Values estimated by a neural network for known or invented materials

formula, symmetry, functional, Debye velocity [km s⁻¹]
SrCaMg2Si2, "P-3m1, No. 164", ML-r2SCAN meta-GGA, 4.02
Ag4NiRh3, "P4/mmm, No. 123", ML-r2SCAN meta-GGA, 2.44
Ta6AlGe, "Pm-3, No. 200", ML-r2SCAN meta-GGA, 2.21
Ti3Fe16Ni2RuAu6, P-1, ML-r2SCAN meta-GGA, 2.59
PdSiS3, C2/m, ML-r2SCAN+rVV10, 2.23
Ca2FeGaO6, "R-3m, No. 166", ML-r2SCAN+U, 4.52
La4CoAg, P21/m, ML-r2SCAN meta-GGA, 1.41
Ag2TiF6 (silver hexafluorotitanate), "P-62m, No. 189", ML-r2SCAN meta-GGA, 1.79
Sr8Zn3Fe4Cu, "R3m, No. 160", ML-r2SCAN+rVV10, 1.87
TaZr2Ni3OSb4, P3m1, ML-r2SCAN meta-GGA, 2.76
Ir2ZnC, "P4/mmm, No. 123", ML-r2SCAN meta-GGA, 3.03
CaScAgTe2Se, Cmcm, ML-r2SCAN+rVV10, 2.28
ScGaAl2, "P4/mmm, No. 123", ML-r2SCAN meta-GGA, 4.65
MgTi4AlB3N3, "F-43m, No. 216", ML-r2SCAN meta-GGA, 6.60
Te18H32NiBr6O8, "C2, No. 5", ML-r2SCAN+rVV10, 1.49
V9Te8, "P1, No. 1", ML-r2SCAN meta-GGA, 2.36
Y3ZrSb4, Cmmm, ML-r2SCAN+rVV10, 2.96
Ti5S8, "P6_3/mmc, No. 194", ML-r2SCAN meta-GGA, 4.19
BaPt2Cd4, "P4_2/mnm, No. 136", ML-r2SCAN meta-GGA, 1.76
Ba2TlBr7, "P2_1/c, No. 14", ML-r2SCAN+rVV10, 1.60
TiGa5, P2/c, ML-r2SCAN meta-GGA, 2.69
Ba2Ac2MgO6, C2/c, ML-r2SCAN meta-GGA, 2.71
SrPdAu2, "Cmcm, No. 63", ML-r2SCAN meta-GGA, 1.68
Ac6Mo2O15, R-3, ML-r2SCAN meta-GGA, 2.77
BaHfF6 (barium hexafluorohafnate), "R-3m, No. 166", ML-r2SCAN meta-GGA, 2.26
Sc12Ni6In, "Im-3, No. 204", ML-r2SCAN meta-GGA, 3.15
PtRh2Zn3, "Cmcm, No. 63", ML-r2SCAN meta-GGA, 2.74
GaAl2P3, "Cmc2_1, No. 36", ML-r2SCAN meta-GGA, 4.68
C14H15N5S, "P-1, No. 2", ML-r2SCAN+rVV10, 2.10
Sr5(PO4)3F, P-3, ML-r2SCAN meta-GGA, 3.48
La3Hf4N8, "R-3m, No. 166", ML-r2SCAN meta-GGA, 3.79
Ca3ZnRu2, "P4/mmm, No. 123", ML-r2SCAN meta-GGA, 2.69